Estimates, from a fitted model

For each compound: ML-estimated bandgap [electron-volts]; ML-estimated modulus of compression [gigapascals]; ML-estimated melting point [K]; ML-estimated zero-frequency dielectric constant; ML-estimated formation energy [eV/at.]
Pnma Na0.75K0.25SrPS4: 3.72, 28, 1114, 9.3, -1.3
Y5Ti2O12: 3.78, 140, 2440, 17.2, -3.8
HgGa4P4Se: 1.74, 80, 1336, 13.2, -0.47
Eu4TeSe2S: 1.91, 48, 1917, 12.4, -2.2
ZnIn2Se3.41Te0.59: 1.73, 37, 1285, 10.5, -0.68
CsSnBr2.8Cl0.2: 1.85, 17, 712, 28.4, -1.4
Ba3Sb2TeSe9: 1.33, 28, 1048, 19.3, -1.1
CdLi0.04Cu1.96SiTe4: 1.39, 53, 1018, 11.8, -0.25
Rb2Mo3S2.85Se0.15O16: 2.76, 28, 818, 11.8, -1.8
CsMgI3: 4.77, 12, 777, 7.3, -1.5
SnIn2MnS5: 1.38, 45, 1133, 24.8, -0.73
NaH4TeNO4: 4.27, 23, 568, 6.2, -1.0
Fe2Ca3O5Br2: 2.03, 73, 1515, 13.7, -2.5
Rb2Sr3Zn3Sn2Se11: 2.15, 27, 1193, 10.4, -1.2
Ga7ScO12: 5.02, 190, 1884, 13.3, -2.5
MnSe0.96Te0.04: 2.92, 49, 1562, 10.8, -0.8